Estimates for ideal, clean interfaces

With ML-r²SCAN+rVV10, we obtain for P6/mmm LaGa2(0001) on I41/amd MoB(001) a W_sep of 2.88 J/m².

Calculations on R-3m B(01-12) on P42/nmc HfO2(001) with ML-r²SCAN+rVV10 yield a W_sep of 2.97 J/m².

With ML-r²SCAN+rVV10, we obtain for R-3c FeBO3(10-11) on Fd-3m Ge(110) a W_sep of 1.2 J/m².

With ML-r²SCAN+rVV10, we obtain for orthorhombic RuGa₂(010) covered by cubic Laves phase MgCu₂(111) (remark: this method failed a lab check: work of separation) a W_sep of 3.48 J/m².

Calculations on tetragonal FePt(100) covered by α-Co₂Si(100) with ML-r²SCAN+rVV10 yield a W_sep of 5.12 J/m².

Calculations on trigonal BaMg₂As₂(101̄1) covered by tetragonal GeO₂(100) with ML-r²SCAN+rVV10 yield a W_sep of 0.73 J/m².

With ML-r²SCAN+rVV10, we obtain for trigonal Ag₂F(101̄0) covered by cubic MgAu(100) a W_sep of 2.91 J/m².

With ML-r²SCAN+rVV10, we obtain for cubic SrSe(100) covered by SiC(100) [F4̄3m] a W_sep of 2.04 J/m².

With ML-r²SCAN+rVV10, we obtain for tetragonal SnO₂(101) covered by cubic ScPt₃(111) (remark: this method failed a lab check: work of separation) a W_sep of 2.78 J/m².

With ML-r²SCAN+rVV10, we obtain for rhombohedral Sb(0001) covered by Co2Si-type Ni₂Ge(101) a W_sep of 1.38 J/m².

With ML-r²SCAN+rVV10, we obtain for orthorhombic Ru₂Si(001) covered by cubic ZrC(100) a W_sep of 3.07 J/m².

With ML-r²SCAN+rVV10, we obtain for α-B₆O(0001) covered by cubic LaRh₂(111) (remark: this method failed a lab check: work of separation) a W_sep of 4 J/m².

Calculations on cubic ZnTe(111)B covered by hexagonal AlB₂(101̄1) with ML-r²SCAN+rVV10 (remark: this method failed a lab check: work of separation) yield a W_sep of 0.53 J/m².

With ML-r²SCAN+rVV10, we obtain for Fd-3m SrPd2(100) on I41md NbP(001) a W_sep of 2.95 J/m².

With ML-r²SCAN+rVV10, we obtain for cubic Rb₂O(110) covered by hexagonal Ru(101̄1) (remark: this method failed a lab check: work of separation) a W_sep of 1.57 J/m².

Calculations on I41/amd Sn(110) on P6/mmm AlB2(10-12) with ML-r²SCAN+rVV10 yield a W_sep of 1.35 J/m².